| Crystal | Space group | Case | Method | Remark | Result |
|---|---|---|---|---|---|
| MnAl₃GaGe₄N₁₀ | Pnnm | - | ML-r²SCAN | - | average electron effective mass 0.3 m_e |
| Pt2CrAl | P4/mmm | - | ML-r²SCAN | - | incompressibility 197 GPa |
| CuCd₂(VO₄)₂ | P-1 | (100) surface, from the bulk band edges | ML-HSE06 | - | ionization energy 7.9 eV |
| Sc₂TiCrAsO₁₀ | I4/mmm | - | ML-r2SCAN+U, with HSE06's ε∞ | - | static dielectric constant ε0 38 |
| Sc₄Pt₃Au | R-3m | Au and Pt on each other's sites, charge: 0 | ML-r²SCAN | - | energy cost of swapping two nearby atoms -0.1 eV |
| Ti2Pd3 on BeTe(110) | - | - | ML-r²SCAN | - | γ_int 0.5 J/m² |
| amorphous Si₀.₄₈Pb₀.₃₆Y₀.₁₆ | - | - | ML-r²SCAN | a learned potential made the glass | static relative permittivity εr 21 |
| HfZr₃O | Pm-3m | - | ML-r²SCAN | - | predicted electronic band gap 0.0 eV |
| GdSi2 on AlGaN2(000-1) | - | - | ML-r2SCAN with HSE06 band edges | this method failed a lab check; 4f levels left out | n-SBH 1.8 eV |
| crystalline ZrTaC2 on amorphous ZrO2 | - | - | ML-r²SCAN | a learned potential made the glass | unrelaxed Wad 2.1 J/m² |
| amorphous zirconium yttrium hafnium oxynitride (Zr₀.₄₂Y₀.₃₁Hf₀.₂₇O₀.₇₅₆N₀.₇₂₆) | - | - | ML-r2SCAN+rVV10 | a learned potential made the glass | Young's modulus 135 GPa |
| PbTiO₃–Ag₀.₅K₀.₅SbO₃ heterointerface, coherently strained to (001)-oriented KNbO₃ | - | - | an ML model of a dielectric-dependent hybrid + spin-orbit coupling | this method failed a lab check | valence band offset ΔEv (positive if lower in K₀.₅Ag₀.₅SbO₃) 0.7 eV |
| BiCrO₃ | P2₁/c | - | ML-r2SCAN+U | - | modulus of elasticity in shear 74 GPa |
| Co₃NiSi₁₀ | P222₁ | - | ML-r²SCAN | - | resistivity ρ at 300 K 18 micro-ohm cm |
| Ti6FeAl3 | P21/m | Al and Fe on each other's sites, charge: 0 | ML-r²SCAN | - | energy cost of swapping two nearby atoms 0.1 eV |
| HfScO₄ | I4₁/amd | - | ML-r2SCAN+U | - | predicted electronic band gap 0.0 eV |
| BaYbCo4O7 | Cc | (101) surface | ML-RPBE | - | hydrogen adsorption energy calculated with the RPBE functional -0.9 eV |
| Na₂CeBr₆ | R-3 | - | ML-r2SCAN+rVV10 | - | formation enthalpy -1.8 eV/atom |
| AgZnAlS₃ | Cm | Ni atom occupying an Ag lattice site | ML-HSE06 | further charges may be stable | (+1/0) defect level above the top of the valence band 0.8 eV |
| Cd0.25Zn0.75O/AlN on In0.0625Ga0.9375N(0001) | - | - | ML-HSE06 + spin-orbit coupling | this method failed a lab check | valence band offset ΔEv (positive if lower in AlN) 0.7 eV |
| Fm-3m Au(110) on I-42m Cu2ZnGeSe4(103), fit 2 | - | - | ML-r2SCAN+rVV10 with HSE06 band edges | this method failed a lab check | n-SBH 0.3 eV |
| Ta₃Al₇V₇Fe₇C₉ | P-3m1 | - | ML-r²SCAN | - | resistivity ρ at 300 K 59 micro-ohm cm |
| TmPt3Sb2 | C2/m | (11-3) surface | ML-RPBE | - | hydrogen adsorption energy calculated with the RPBE functional -0.3 eV |
| Al₂SiO₅ | Cc | (33-1) surface, from the bulk band edges | ML-r²SCAN | - | ionization energy 8.4 eV |
| BaZrO₃ (100) (Pm-3m)/Ge (110) (Fd-3m) interface, lattice match 3 | - | - | ML-r2SCAN+rVV10 | this method failed a lab check | work of separation 0.8 J/m² |
| Mn(OH)Br | C2/m | neutral missing O atom, oxygen-rich environment | ML-r²SCAN | - | E_form 3.7 eV |
| crystalline CoZrC₂ deposited on Al₂O₃ | - | - | ML-r²SCAN | a learned potential made the glass | unrelaxed Wad 1.9 J/m² |
| ReSi/Ga₂AsP (110) metal-semiconductor junction | - | - | ML-r2SCAN with HSE06 band edges | this method failed a lab check | n-SBH 1.0 eV |
| C24H32Bi6PtO12 | P-1 | - | ML-HSE06 | - | predicted electronic band gap 3.0 eV |
| 1L PtS₂ in contact with Al (100) | - | - | ML-r2SCAN+rVV10 | - | work per unit area to rigidly separate the interface 0.8 J/m² |
| Ca₅Si₃/BeTe (001) metal-semiconductor junction | - | - | ML-r²SCAN | - | γ_int -1.0 J/m² |
| ScPt7Si2 | I4/mmm | (001) surface | ML-RPBE | - | chlorine adsorption energy calculated with the RPBE functional -0.9 eV |